Predictions of a model fitted to DFT for materials that may not exist (not simulated directly)

[ML-HSE06 with spin–orbit coupling] InxAl1−xAs (x = 0.5625)/InxAl1−xAs (x = 0.375) heterostructure, pseudomorphic on InP(001) (remark: this method failed a lab check): conduction band offset ΔEc (positive if lower in In0.5625Al0.4375As) = 0.26 eV
[ML-r2SCAN] a-Al2O3 covered by crystalline Co3TlC4 (remark: a learned potential made the glass; this method failed a lab check): effective metal work function = 4.14 eV
[ML-r2SCAN] Cu2CdSiTe4 (102) (space group I-42m): ionization potential = 4.99 eV
[ML-r2SCAN] Cs2RbSi3H15 (space group C2/c), at 300 K: isotopically pure lattice thermal conductivity = 0.88 W/m·K
[ML-r2SCAN+rVV10 with HSE06 band edges] hexagonal NbAu2(10-10) on a hexagonal Si3N4(10-10) substrate (remark: this method failed a lab check): n-type barrier height = 3.48 eV
[ML-r2SCAN] BaIr4B4 (space group P4_2/n): shear modulus = 87 GPa
[ML-r2SCAN] Pd3Pb/InAlAs2(001) interface: interfacial energy = 0.32 J/m2
[ML-r2SCAN with HSE06's shift] amorphous silicon potassium magnesium oxide (K/(Si+K+Mg) = 0.19, Mg/(Si+K+Mg) = 0.14) (remark: a learned potential made the glass; this method failed a lab check): predicted Tauc gap = 6.25 eV
[ML-r2SCAN with HSE06 band edges] Bi2B2Au6O15 (space group C2/m), interstitial O, in the growth that favours it most (remark: further charges may be stable): defect formation energy at mid-gap = 1.84 eV
[ML-r2SCAN with HSE06 band edges] LaO2 (space group C2/c), F on O's site (remark: further charges may be stable): transition level ε(+/0) measured from the VBM = 1.69 eV
[ML-HSE06 with spin–orbit coupling] In0.1875Al0.25Ga0.5625As/In0.125Al0.1875Ga0.6875As heterostructure, pseudomorphic on InP(110) (remark: this method failed a lab check): conduction band offset ΔEc (positive if lower in In0.1875Al0.25Ga0.5625As) = -0.07 eV
[ML-r2SCAN] Nb2Mo3Si4 (100) (space group P2_1/c): work function Φ = 4.63 eV